{"formula": "SrSeO3 (strontium selenite)", "sg": "Pnma", "xc": "ML-r2SCAN+rVV10", "bulk modulus [GPa]": 63}
{"formula": "ZnIn2P4 (zinc indium phosphide)", "sg": "I-42d", "xc": "ML-r2SCAN+rVV10", "bulk modulus [GPa]": 70}
{"formula": "SrLaMg2Nb4Cu2", "sg": "Amm2", "xc": "ML-r²SCAN", "plasma frequency [eV]": 2.79}
{"formula": "Gd2NiBi2Se2O12", "sg": "P-42m", "xc": "ML-r²SCAN", "mean linear thermal expansion at 300 K [ppm/K]": 9.1}
{"formula": "film of IrSb3(110) (Im-3) on ThO2(110) (Fm-3m)", "xc": "ML-r2SCAN+rVV10", "remark": "this method failed a lab check", "work of separation [J/m²]": 1.03}
{"formula": "a-FeBP (atomic ratio Fe:B:P = 58:25:17)", "xc": "ML-r²SCAN", "remark": "a learned potential made the glass", "density [g/cm³]": 6.57}
{"formula": "Zn2SnGeN4", "sg": "Pmn21", "case": "Tb on Zn's site", "xc": "ML-r2SCAN with HSE06 band edges", "remark": "further charges may be stable; 4f levels left out", "transition level above valence band (+1/0) [eV]": 1.94}
{"formula": "Tb2SiO5", "sg": "Cmc21", "case": "N_O center", "xc": "ML-r2SCAN with HSE06 band edges", "remark": "further charges may be stable; 4f levels left out", "transition level above valence band (0/-1) [eV]": 2.12}